Q: What does ML-r2SCAN+rVV10 give for Pbam Ru5Si3(010) on F-43m CdTe(100) (remark: this method failed a lab check)?
A: The work of separation is 1.75 J m-2.

Q: What does ML-r2SCAN with hybrid band edges give for a Ta0.6Y0.4O2.1/single-layer MoTe2 gate stack (remark: a learned potential made the glass; this method failed a lab check)?
A: The conduction band step from MoTe2 to Ta0.6Y0.4O2.1 is 1.31 eV.

Q: What does ML-r2SCAN+rVV10 give for TiN(001) on top of Sr-terminated SrVO3(001) (remark: this method failed a lab check)?
A: The work of separation is 0.86 J m-2.

Q: What does ML-r2SCAN meta-GGA give for Al2Zn2O5 (C2/m, No. 12) (at T = 300 K)?
A: The k_L (no isotope scattering) is 10.5 W m⁻¹ K⁻¹.

Q: What does an ML model of a dielectric-dependent hybrid+SOC give for the interface of LaGaO3 with KSb0.5Ta0.5O3, (001) orientation, at the in-plane lattice constant of SrTiO3 (remark: this method failed a lab check)?
A: The conduction band step from LaGaO3 to KTa0.5Sb0.5O3 is -0.72 eV.

Q: What does ML-r2SCAN+rVV10 give for glassy Al35.8Ti3.5O60.7 (remark: a learned potential made the glass)?
A: The Young modulus is 160 GPa.

Q: What does ML-r2SCAN meta-GGA give for glassy Si13.1Y12.7Al11.6O62.6 (remark: a learned potential made the glass)?
A: The E_form is -3.30 eV atom⁻¹.

Task: estimate the ML-r2SCAN meta-GGA result for CoH4P2O6 (P21/c).
Answer: modulus of rigidity (G) 17.7 GPa

Task: estimate the ML-r2SCAN+rVV10 result for Sn(100) on Nb2C(01−12) (anti-CdI2 structure) (remark: this method failed a lab check).
Answer: work of separation 2.75 J m-2

Task: estimate the ML-r2SCAN meta-GGA result for TiSr3O6 (R-3, No. 148).
Answer: bulk modulus K 95 GPa

Task: estimate the ML-r2SCAN meta-GGA result for Ge2NbO6 (P-1, No. 2).
Answer: ΔH_f -2.11 eV atom⁻¹

Q: What does an ML model of the study of adsorption in HSE06 (starting from r2SCAN's structures) give for a (10-10)-oriented surface of Sn2Pd6Si (P-62m, No. 189)?
A: The energy of adsorption of COOH from the Heyd–Scuseria–Ernzerhof (HSE06) functional is -0.72 eV.

Q: What does ML-r2SCAN+rVV10 with HSE06 band edges give for a substitutional I impurity at the S site (IS) in InS (R3m, No. 160) (growth conditions giving the lowest defect formation energy) (remark: further charges may be stable)?
A: The defect formation energy at mid-gap is 0.77 eV.

Task: estimate the ML-r2SCAN meta-GGA result for the (103) surface of HTaNb2N4 (Pnn2).
Answer: γ_surf 1.99 J m-2

Task: estimate the ML-r2SCAN meta-GGA result for BaSrMgAs2 (Cmc21).
Answer: r2SCAN electronic dielectric constant 7.72

Q: What does ML-r2SCAN with HSE06's shift give for amorphous As14Sn23Ge3Te60 (remark: a learned potential made the glass; this method failed a lab check)?
A: The predicted optical band gap E_g from the Tauc plot is 0.36 eV.